Machine-learning estimates, not calculations

* BaTiO$_{3}$(100) (P4mm) covered by NbGe$_{2}$(10$\bar{1}$0) (P6$_{2}$22): surrogate r2SCAN+rVV10 (remark: this method failed a lab check: work of separation) interfacial work of separation 1.88 J/m2
* TiN(001) on top of LaPO$_{4}$(001): surrogate r2SCAN+rVV10 (remark: this method failed a lab check: a work of adhesion's change between two substrates) interfacial work of separation 0.88 J/m2
* P-3m1 PtTe2(0001) on Cmcm ZrSi2(010): surrogate r2SCAN+rVV10 interfacial work of separation 1.79 J/m2
* Fd-3m LiZn(111) on P42/mnm GeO2(100): surrogate r2SCAN+rVV10 (remark: this method failed a lab check: work of separation) interfacial work of separation 1.17 J/m2
* Co$_{2}$B(101) (I4/mcm) covered by NbGe$_{2}$(10$\bar{1}$0) (P6$_{2}$22): surrogate r2SCAN+rVV10 interfacial work of separation 3.68 J/m2
* Li$_{2}$Te(111) (Fm$\bar{3}$m) covered by ScRh$_{3}$(110) (Pm$\bar{3}$m): surrogate r2SCAN+rVV10 (remark: this method failed a lab check: work of separation) interfacial work of separation 1.58 J/m2
* TaTe$_{4}$(100) (P4/mcc) covered by Fe(110) (Im$\bar{3}$m): surrogate r2SCAN+rVV10 interfacial work of separation 1.45 J/m2
* RuO$_{2}$(110) (P4$_{2}$/mnm) covered by TiW(100) (Fd$\bar{3}$m) [bcc (100)]: surrogate r2SCAN+rVV10 interfacial work of separation 6.28 J/m2
* Ca$_{3}$SnO(110) (Pm$\bar{3}$m) covered by NbP(103) (I4$_{1}$md): surrogate r2SCAN+rVV10 (remark: this method failed a lab check: work of separation) interfacial work of separation 1.27 J/m2
* Fm-3m Ni(111) on P21/c Co2Al9(001): surrogate r2SCAN+rVV10 interfacial work of separation 4.12 J/m2
* Ti$_{2}$O(0001) (P$\bar{3}$m1) covered by Ti$_{6}$O(0001) (P$\bar{3}$1c): surrogate r2SCAN+rVV10 interfacial work of separation 4.8 J/m2
* YI$_{3}$(0001) (R$\bar{3}$) covered by YCu$_{5}$(0001) (P6/mmm): surrogate r2SCAN+rVV10 (remark: this method failed a lab check: work of separation) interfacial work of separation 0.31 J/m2
* BiTaO$_{4}$(010) (Pnna) covered by V$_{2}$AlC(0001) (P6$_{3}$/mmc): surrogate r2SCAN+rVV10 (remark: this method failed a lab check: work of separation) interfacial work of separation 2.05 J/m2
* Mo$_{2}$N(001) (I4$_{1}$/amd) covered by TiRe(110) (Pm$\bar{3}$m): surrogate r2SCAN+rVV10 interfacial work of separation 4.65 J/m2
* BaB$_{2}$Se$_{6}$(001) (Cmce) covered by CeO$_{2}$(110) (Fm$\bar{3}$m): surrogate r2SCAN+rVV10 interfacial work of separation 0.4 J/m2
* Pm-3m LaMg(110) on P63/mmc Ta2GaC(0001): surrogate r2SCAN+rVV10 interfacial work of separation 3.07 J/m2